These calculated values have been blurred a little, so none is exact

When the complex formed by a Ti dopant on a Hf site and an Y dopant on a Hf site in monoclinic hafnium oxide is calculated with approximate HSE06 (remark: the host may rearrange around Ti_Hf–Y_Hf(+1)), the donor level (+/0) above Ev is -0.21 eV.